Output of a DFT surrogate (not first-principles results).

ML-r2SCAN with hybrid band edges gives amorphous Ba2P2O7 on GaN (remark: a learned potential made the glass; this method failed a lab check) an electron injection barrier of 2.84 eV.